Estimated by a model fitted to DFT

Compound & Space group & System & Method & Remark & Result \\
\hline
monoclinic ZrO2 & - & one Mg atom in place of a host Zr atom directly beside one S atom in place of a host O atom & ML-estimated HSE06 & - & binding energy (positive if they attract) (Fermi level at mid-gap) 0.76 eV \\
4H-SiC & - & first-neighbour pair formed by the I-on-C substitution and a single C vacancy & ML-predicted HSE06 & - & binding energy of the neutral pair 3.52 eV \\
bixbyite In2O3 & - & Cr interstitial paired with the In vacancy at nearest-neighbour distance & ML-HSE06 & shallow levels aren't counted & ε(+3/+1) measured down from the conduction band edge 1.94 eV \\
Hf0.5Zr0.5O2 in hafnia's polar orthorhombic form, with Hf and Zr in alternate (001) planes & - & Ba_Hf-In_Zr pair & surrogate HSE06 & shallow levels aren't counted & depth of the 0/-1 level below the CBM 4.64 eV \\
ferroelectric orthorhombic HfO2 & - & interstitial Cr atom immediately neighbouring interstitial Fe & ML-estimated HSE06 & shallow levels aren't counted & transition level above valence band (+3/+2) 2.75 eV \\
Ga2O3 & C2/m & W(i) in the +4 charge state, β-phase & ML-r2SCAN & - & migration barrier 1.42 eV \\
C & Fd-3m & substitutional Cu on the C site in the first coordination shell of S on the C sublattice & ML-predicted HSE06 & - & defect-pair binding energy for Cu_C(-1) + S_C(+1) → Cu_C–S_C(0) 4.86 eV \\
InGaZnO4 & P2/m & nearest-neighbour configuration of Re at a site normally held by In and one Ga atom in place of a host Zn atom, an ordered alloy & ML-predicted HSE06 & - & pair binding energy at total charge +3 -0.58 eV \\
α-Al2O3 & - & Cu(Al) diffusing via V(Al) in charge state -5 & surrogate r2SCAN & - & hopping barrier for long-range diffusion 2.25 eV \\
zinc-blende GaAs & - & nearest-neighbor pair of substitutional rhenium on the gallium sublattice and oxygen at an arsenic site & ML-HSE06 & - & binding energy of the neutral pair 0.83 eV \\
Sc2O3 & - & +6 state of Se interstitial, bixbyite & ML-estimated r2SCAN & - & migration barrier 2.74 eV \\
Si2N2O & - & +2 state of interstitial Mn, orthorhombic & ML-estimated r2SCAN & - & long-range migration barrier 0.42 eV \\